Machine-learning estimates, not calculations

[ML-predicted r2SCAN+rVV10] Pnma Cr3C2(001) on Fd-3m HfMo2(100): work of separation = 5.5 J m⁻²
[ML-predicted r2SCAN+rVV10] Fd-3m ZnAl2O4(110) on F-43m SiGe(110): work of separation = 1.6 J m⁻²
[ML-predicted r2SCAN+rVV10] KPrO2 (0001)/AlNbO4 (001): work of separation = 0.6 J m⁻²
[ML-predicted r2SCAN+rVV10] Al (001)/TaC (110) (remark: this method has passed no lab check, and failed one on pairs that react): work of separation = 3.5 J m⁻²
[ML-predicted r2SCAN+rVV10] Ag(111) on Na2O(111) (antifluorite structure) (remark: this method failed a lab check: a work of adhesion's change between two substrates): work of separation = 0.5 J m⁻²
[ML-predicted r2SCAN+rVV10] VTc (100)/LiF (100) (remark: this method failed a lab check: work of separation): work of separation = 0.5 J m⁻²
[ML-predicted r2SCAN+rVV10] Pd7Se4 (110)/HfGeTe4 (010) (remark: this method failed a lab check: work of separation): work of separation = 0.8 J m⁻²
[ML-predicted r2SCAN+rVV10] ZrS (001)/LaBi (100): work of separation = 0.5 J m⁻²
[ML-predicted r2SCAN+rVV10] AlAs (110)/PdSe2 (001): work of separation = 0.4 J m⁻²
[ML-predicted r2SCAN+rVV10] Fm-3m ThN(100) on Fm-3m PbS(100) (remark: this method failed a lab check: work of separation): work of separation = 1.4 J m⁻²
[ML-predicted r2SCAN+rVV10] P6/mmm LaZn5(0001) on P63/mcm Nb5N6(0001): work of separation = 2.7 J m⁻²
[ML-predicted r2SCAN+rVV10] NbAs (001)/ZrC (100): work of separation = 5.2 J m⁻²
[ML-predicted r2SCAN+rVV10] I4/mcm V5Si3(100) on Cmcm VB(010): work of separation = 5 J m⁻²
[ML-predicted r2SCAN+rVV10] R-3m PtCoO2(11-20) on P-3m1 MgAl2C2(0001) (remark: this method failed a lab check: work of separation): work of separation = 2.6 J m⁻²
[ML-predicted r2SCAN+rVV10] ThN (100)/CaS (100) (remark: this method failed a lab check: work of separation): work of separation = 0.8 J m⁻²
[ML-predicted r2SCAN+rVV10] Pb (001)/HfSiO4 (101) (remark: this method failed a lab check: a work of adhesion's change between two substrates): work of separation = 0.7 J m⁻²
[ML-predicted r2SCAN+rVV10] MgPd (110)/cubic CsPbBr3 (110) (remark: this method failed a lab check: work of separation): work of separation = 0.5 J m⁻²
[ML-predicted r2SCAN+rVV10] Ag2O (110)/ScAlN2 (110) [wurtzite (10-10)]: work of separation = 2 J m⁻²
[ML-predicted r2SCAN+rVV10] CoPt (100)/LaRh2 (100): work of separation = 3.7 J m⁻²
[ML-predicted r2SCAN+rVV10] P4/mmm TaRu(111) on Cmcm ZrSi2(010): work of separation = 4.9 J m⁻²
[ML-predicted r2SCAN+rVV10] Pb (100)/BaS3 (100) (remark: this method failed a lab check: work of separation): work of separation = 0.5 J m⁻²
[ML-predicted r2SCAN+rVV10] Ag(001) on V2O5(001) (shcherbinaite structure) (remark: this method failed a lab check: a work of adhesion's change between two substrates): work of separation = 0.8 J m⁻²
[ML-predicted r2SCAN+rVV10] InBi (001)/hexagonal CdS (11-20) (remark: this method failed a lab check: work of separation): work of separation = 0.4 J m⁻²
[ML-predicted r2SCAN+rVV10] YAg (100)/Ta5N6 (10-10): work of separation = 4.7 J m⁻²